Estimates, from a fitted model

# ML-estimated bandgap [eV]; ML-estimated static dielectric constant; ML-estimated average atomic volume [Å³]; ML-estimated Debye temperature [kelvin]
HgPt$_{2}$S$_{3}$ 1.20 16.9 19.1 190
Sr$_{3}$CaLu$_{0.01}$Co$_{0.99}$O$_{6}$ 1.58 12.7 13.8 410
Cu$_{1.5}$Zn$_{1.5}$InS$_{4}$ 1.96 10.0 20 300
ClK$_{3}$O$_{4}$W 5.14 6.1 21 220
Cr$_{0.95}$Pd$_{0.05}$Br$_{2}$ 2.59 6.5 27 160
CuF$_{6}$Mo 1.98 5.9 13.5 280
Hg$_{0.6}$Se$_{4}$Pb$_{2.4}$AsI 1.39 57 29 140
Hg$_{0.98}$Co$_{0.02}$H$_{4}$C$_{4}$N$_{2}$I$_{2}$ 2.22 5.0 16.7 150
orthorhombic Ba$_{2}$MgS$_{3}$ (Pnma, No. 62) 3.60 12.1 28 260
LiAlS2 4.84 6.7 19.7 420
Mg2Ca0.06P1.94O7 8.35 7.4 10.8 680
Ti0.9Cu0.1O2 2.81 42.1 11.3 620
trigonal Sn$_{0.96}$Pb$_{0.04}$SiSe$_{3}$ (P$\bar{3}$1m, No. 162) 1.67 18.6 26 180
K$_{3}$La$_{0.98}$Ce$_{0.02}$P$_{2}$O$_{8}$ 7.58 9.6 14.8 400
KLa$_{3}$O$_{9}$Zn$_{4}$ 3.57 19.5 14.4 380
I4/mcm KGaTe2 1.65 10.6 32 170